Estimates from a network trained on simulations for real and hypothetical materials (not simulated directly).

When V_Rh migration in Rh2Pt8Zn (C2/m) (path: the easiest) is calculated with ML-r²SCAN on a learned potential's paths, the migration barrier is 1.87 eV.
When V_Ag migration in AgGaO2 (R-3m) (ion charge: 1, path: the easiest) is calculated with ML-r²SCAN on a learned potential's paths, the migration barrier is 0.51 eV.
When V_H migration in Y(HF)(BF4)2F (P21/m) (ion charge: 1, path: the easiest) is calculated with ML-r²SCAN on a learned potential's paths, the migration barrier is 1.34 eV.
When V_U migration in UCr4O9 (P4/n) (ion charge: 2, path: the easiest) is calculated with ML-r²SCAN+U on a learned potential's paths, the migration barrier is 3.77 eV.
We ran ML-r²SCAN on a learned potential's paths on V_Hg migration in Hg(NO3)2 (P42/nmc) (ion charge: 2, path: the easiest) and found that its migration barrier is 0.97 eV.
When diffusion of interstitial Hf in HfZr2Bi (I-4) (path: the easiest) is calculated with ML-r²SCAN on a learned potential's paths, the migration barrier is 0.59 eV.
When diffusion of interstitial Rh in RhTe2 (C2/m) (path: the easiest) is calculated with ML-r²SCAN on a learned potential's paths, the migration barrier is 0.93 eV.
We ran ML-HSE06 on a learned potential's paths on V_O migration in BiO2 (C2/c) (ion charge: -2, path: the easiest) and found that its migration barrier is 0.53 eV.
When V_Co migration in CoZrO3 (Pbam) (ion charge: 2, path: the easiest) is calculated with ML-r²SCAN on a learned potential's paths, the migration barrier is 1.15 eV.
When V_O migration in YAP (YAlO3) (ion charge: -2, path: the easiest) is calculated with ML-r²SCAN on a learned potential's paths, the migration barrier is 0.66 eV.
We ran ML-r²SCAN on a learned potential's paths on V_O migration in ZnWO4 (P2/c) (ion charge: -2, path: the easiest) and found that its migration barrier is 1.13 eV.
We ran ML-r²SCAN on a learned potential's paths on F migration by the vacancy mechanism in YF3 (Pnma) (charge: -1, path: the easiest) and found that its migration barrier is 0.17 eV.
We ran ML-HSE06 on a learned potential's paths on diffusion of interstitial Zn in ZnInPS (R3m) (ion charge: 3, path: the easiest) and found that its migration barrier is 0.64 eV.
When V_Zn migration in Zr4Zn12In5Ir8 (C2/c) (path: the easiest) is calculated with ML-r²SCAN on a learned potential's paths, the migration barrier is 0.93 eV.
We ran ML-HSE06 on a learned potential's paths on V_Zn migration in Zn6TiO8 (Fm-3m) (ion charge: 2, path: the easiest) and found that its migration barrier is 0.42 eV.
When diffusion of interstitial Mg in Cd2MgS3 (Pnma) (ion charge: 2, path: the easiest) is calculated with ML-HSE06 on a learned potential's paths, the migration barrier is 0.92 eV.
We ran ML-HSE06 on a learned potential's paths on V_Cu migration in BaAsCuS3 (Cmcm) (ion charge: 1, path: the easiest) and found that its migration barrier is 0.94 eV.
We ran ML-r²SCAN on a learned potential's paths on V_O migration in Ba3O2Br (P21/m) (path: the easiest) and found that its migration barrier is 1.43 eV.
We ran ML-HSE06 on a learned potential's paths on V_Pb migration in PbZrO3 (Amm2) (ion charge: 2, path: the easiest) and found that its migration barrier is 2.94 eV.
When Ca migration by the vacancy mechanism in CaPdBC (P4/nmm) (path: the easiest) is calculated with ML-r²SCAN on a learned potential's paths, the migration barrier is 1.20 eV.
When V_Eu migration in Eu2PdS4 (P21/m) (ion charge: 2, path: the easiest) is calculated with ML-r²SCAN on a learned potential's paths, the migration barrier is 1.54 eV.
When V_O migration in CaNb2O6 (C2/m) (ion charge: 3, path: the easiest) is calculated with ML-r²SCAN+U on a learned potential's paths, the migration barrier is 0.73 eV.
We ran ML-r²SCAN on a learned potential's paths on K migration by the vacancy mechanism in K3Ag2O4 (Cmcm) (charge: 2, path: the easiest) and found that its migration barrier is 0.48 eV.
When diffusion of interstitial Si in Y2CoSi2 (Immm) (path: the easiest) is calculated with ML-r²SCAN on a learned potential's paths, the migration barrier is 1.11 eV.